These calculated values have been blurred a little, so none is exact

approximate HSE06 predicts that the Fe_Al–V_Al complex carrying total charge -3 in Al2O3 (C2/m) (θ-phase, unpaired electrons: 5) has a hopping barrier for long-range diffusion (along [0 1 0]) of 1.95 eV.
approximate r2SCAN predicts that the interstitial Be atom in charge state +2 in 4H-SiC has a migration barrier (within the (0 0 1) plane) of 2.19 eV.